Calculated results with some random noise added

We ran approximate HSE06 on one Si atom in place of a host Hf atom in the first coordination shell of an empty O lattice site in ferroelectric orthorhombic HfO2 and found that its location of ε(0/-1) above the valence band edge is 4.28 eV. When the S_C-C_i complex in diamond is calculated with approximate HSE06, the thermodynamic charge transition level (+2/+1) from the valence band is 0.93 eV. We ran approximate HSE06 on a nearest-neighbor pair of substitutional gallium on the zirconium sublattice and substitutional chlorine on the oxygen sublattice in baddeleyite (ZrO2) and found that its pair binding energy at total charge 0 is 1.48 eV. When B on C's site next to Sc on Si's site in 4H-SiC is calculated with approximate HSE06 (remark: B_C–Sc_Si can rearrange into a lower defect), the binding energy (Fermi level at the conduction band's bottom) is -1.68 eV. We ran approximate HSE06 on the nearest-neighbour pair of one Ca atom in place of a host Al atom and the Al vacancy in α-Al2O3 (remark: Ca_Al–v_Al(-4) may not be converged; Ca_Al–v_Al can rearrange into a lower defect) and found that its -3/-4 transition level relative to the CBM (downward) is 5.3 eV. We ran approximate HSE06 on the nearest-neighbour pair of Sc substituting for Al and substitutional Mg on the Al site in wurtzite AlN in P63mc and found that its binding energy (attraction positive) for Mg_Al(-1) + Sc_Al(0) → Mg_Al–Sc_Al(-1) is 0.03 eV. When vacancy-mediated Mn diffusion in Cu in Fm-3m (fcc, on Cu's site, paired with a vacancy of Cu) is calculated with approximate r2SCAN, the diffusion barrier (in all three dimensions) is 1.21 eV. We ran approximate r2SCAN on Br_i [+1] in SiGe in F-43m (ordered zinc-blende) (remark: At the highest saddle the closed shell isn't the lowest electronic state) and found that its kinetic barrier to long-range diffusion (in all three dimensions) is 1.61 eV. We ran approximate HSE06 on a nearest-neighbor pair of a H atom at an interstitial site and a H interstitial in HfZrO4 in Pc (an ordered alloy) and found that its binding energy (positive if they attract) (between neutral defects) is 2.8 eV. We ran approximate HSE06 on F on N's site next to Mn on Ga's site in wurtzite GaN and found that its charge-conserving binding energy for F_N(0) + Mn_Ga(-1) → F_N–Mn_Ga(-1) is 0.18 eV. We ran approximate r2SCAN on F_i with charge -1 in hexagonal La2O3 and found that its migration enthalpy (within the (0 0 1) plane) is 1.21 eV. When P on S's site next to a vacancy of S in 2H-MoS2 is calculated with approximate HSE06 (remark: P_S–v_S(-2) has its parts in two layers), the binding energy (attraction positive) for P_S(-1) + v_S(-1) → P_S–v_S(-2) is -0.57 eV. When the Ga_Sb-Zn_Ga pair in zinc-blende GaSb is calculated with approximate HSE06 (remark: Ga_Sb(0) may not be converged), the binding energy with the Fermi level at the valence band's top is 0.25 eV. When the Al_Y-O_i complex in cubic Y2O3 in Ia-3 is calculated with approximate HSE06, the binding energy of the -2 complex is 0.21 eV. When a single C atom replacing N adjacent to Mg on the B sublattice in cubic BN is calculated with approximate HSE06, the binding energy (positive if they attract) (C_N(0) + Mg_B(0) → C_N–Mg_B(0)) is 1.77 eV. When the Mg_In-N_O pair in c-In2O3 is calculated with approximate HSE06, the binding energy (positive if they attract) (Mg_In(-1) + N_O(+2) → Mg_In–N_O(+1)) is 1.19 eV. When a complex of a Na atom occupying a Cu site and a vacancy on the O site in cuprite Cu2O is calculated with approximate HSE06, the binding energy for all-neutral constituents is -0.54 eV. We ran approximate HSE06 on Y occupying one Ca site as a nearest neighbour of a single H interstitial in fluorite CaF2 (remark: Y_Ca–H_i(+2) is lower with its parts further apart) and found that its reaction energy gain for Y_Ca(+1) + H_i(+1) → Y_Ca–H_i(+2) is -0.47 eV. When the Ga_Ge substitutional defect paired with S at a site normally held by Ge at nearest-neighbour distance in diamond-cubic Ge is calculated with approximate HSE06, the neutral binding energy is 1.58 eV. We ran approximate HSE06 on a single H interstitial directly beside interstitial H in rock-salt MgO and found that its defect-pair binding energy for H_i(+1) + H_i(+1) → H_i–H_i(+2) is -0.16 eV. We ran approximate HSE06 on the Be_Ga substitutional defect and Al substituting for Ga side by side in beta-Ga2O3 in C2/m and found that its binding energy for Al_Ga(0) + Be_Ga(+1) → Al_Ga–Be_Ga(+1) is 0.21 eV. We ran approximate HSE06 on the 1NN complex of one Mg atom in place of a host Si atom with one F atom in an interstitial position in alpha-quartz SiO2 (remark: Mg_Si–F_i(+1) can rearrange into a lower defect; the host may rearrange around Mg_Si–F_i(+1); Mg_Si–F_i(0) can rearrange into a lower defect; Mg_Si–F_i can rearrange into a lower defect) and found that its thermodynamic charge transition level (+1/0) from the valence band is 0.93 eV. When one O atom in an interstitial position immediately neighbouring one S atom in place of a host Si atom in diamond cubic Si is calculated with approximate HSE06, the energy of the +1/0 transition above the valence band top is 0.59 eV. When the Te_As-V_Ga complex in CuAu-I ordered InGaAs2 in P-4m2 (an ordered alloy) is calculated with approximate HSE06 (remark: v_Ga can rearrange into a lower defect), the binding energy of the neutral pair is 1.06 eV.